Estimates, from a fitted model

Columns: ML-estimated electron affinity [electronvolts]; ML-estimated atomic volume [Å³]; ML-estimated Debye characteristic temperature [K]; ML-estimated band gap [eV]
BaSiAg2Se4 (space group P31) 3.8 25.9 180 1.86
AsCuS2 3.8 19.07 300 1.63
CsCdC3N3O3 1.6 16.68 200 4.84
RbTeCl3 3.5 32.0 150 2.30
H5B2SN6PbCl 3.3 12.15 250 3.04
Nd2TeSnS3 3.8 26.2 240 1.25
SrSc2S3Se 3.2 22.4 340 2.30
Sr0.03Ca0.97S 2.1 23.2 430 4.51
Li2BaPt2C8N8 2.7 17.83 200 4.03
Ho2Te3 4.2 32.6 190 0.95
CH5Ta2SnBr3 3.7 17.51 170 2.28
Na2Ti2Sr2Mg2N6 0.9 14.21 480 2.25
Cs3RbMnCl6 1.0 34.0 160 5.25
CsNa2P 1.3 29.2 190 1.03
Zn1.2Sn0.8N2 4.1 12.82 460 1.48
GaK3P2 1.6 30.2 230 1.48
TeBr4 4.0 35.4 110 2.41
SrCa3Te4 2.8 33.1 230 3.51
Pb0.1Sn0.9Se0.09Te0.91 (space group Fm-3m) 4.2 31.6 190 0.14
Ag6S6SnTi 3.7 20.8 170 1.51
GeO 3.7 15.04 380 1.97